bilayer Mo6AgS6 by ML-r2SCAN+rVV10 (remark: this method failed a lab check) → W_sep 0.38 J/m²
two-layer CuCl slab by ML-r2SCAN+rVV10 (remark: this method failed a lab check) → W_sep 0.29 J/m²
two-layer NbFeTe₃ slab by ML-r2SCAN+rVV10 (remark: this method failed a lab check) → W_sep 0.34 J/m²
bilayer Eu₃Sn₂O₅(OH)₄ (space group 185) by ML-r2SCAN+rVV10 (remark: this method failed a lab check) → W_sep 0.49 J/m²